Machine-learning estimates, not calculations

Compound & Symmetry & Case & Theory & Remark & Result \\
\hline
monoclinic ZrO2 & P21/c & N at an O site beside a Fe atom occupying a Zr site & estimated HSE06 & - & binding energy, neutral complex from neutral partners 1.68 eV \\
β-Ga2O3 & - & complex of substitutional Ga on the O site and a single N atom replacing O at nearest-neighbour separation & ML-estimated HSE06 & - & energy lowering upon pairing, Ga_O(+1) + N_O(-1) → Ga_O–N_O(0) 1.66 eV \\
litharge-type SnO & - & nearest-neighbor pair of Hf in place of one Sn atom and Ga at a Sn site & ML-predicted HSE06 & shallow levels aren't counted & ε(+1/0) referenced to the valence band edge 0.14 eV \\
tetragonal SrTiO3 & I4/mcm & one C atom in place of a host O atom paired with W occupying one Ti site at nearest-neighbour distance & ML-estimated HSE06 & shallow levels aren't counted & CBM-referenced depth of ε(+2/0) 0.85 eV \\
α-Al2O3 & - & Be on Al's site next to Na on Al's site & ML-estimated HSE06 & shallow levels aren't counted & +1/0 level, VBM-referenced 0.89 eV \\
silicon & - & Au replacing a Si atom next to Zn at a Si site & surrogate HSE06 & shallow levels aren't counted & transition level above valence band (+1/0) 0.14 eV \\
WSe2 & P63/mmc & P interstitial in the -1 charge state, bulk 2H & ML-estimated r2SCAN & - & energy barrier for diffusion (excluding formation) 1.2 eV \\
bixbyite In2O3 & - & one Si atom in place of a host In atom immediately neighbouring Sr on the In sublattice & ML-HSE06 & - & binding energy (attraction positive) for Si_In(+1) + Sr_In(+1) → Si_In–Sr_In(+2) 0.82 eV \\
zircon, ZrSiO4 & - & C on the O site paired with a O vacancy in the +2 charge state & ML-r2SCAN & - & migration barrier 2.27 eV \\
hexagonal La2O3 & - & single N atom replacing O as a nearest neighbour of an extra N atom between lattice sites & ML-predicted HSE06 & - & binding energy when E_F lies at mid-gap 0.94 eV \\
Sc2O3 & - & Hf_i in the +2 charge state, bixbyite & ML-predicted r2SCAN & - & hopping barrier for long-range diffusion 2.24 eV \\
orthorhombic NiSi & - & Ti_Si + V_Si complex & estimated r2SCAN & - & rate-limiting migration barrier 1.69 eV \\
zinc-blende AlAs & - & S substituting for As next to the H_i defect & ML-estimated HSE06 & shallow levels aren't counted & transition level above valence band (+2/0) 0.43 eV \\
rutile SnO2 & - & complex of Sb replacing a Sn atom and Se substituting for O & ML-predicted HSE06 & shallow levels aren't counted & transition level for +3/+1 relative to the VBM 0.59 eV \\
4H-SiC & - & complex of Al substituting for Si and Ca substituting for C at nearest-neighbour separation & estimated HSE06 & - & binding energy (positive if they attract) (Al_Si(0) + Ca_C(+3) → Al_Si–Ca_C(+3)) 1.81 eV \\
wurtzite AlN & - & nearest-neighbor pair of strontium in place of one aluminum atom and sulfur in place of one nitrogen atom & surrogate HSE06 & shallow levels aren't counted & location of ε(+2/+1) above the valence band edge 0.4 eV \\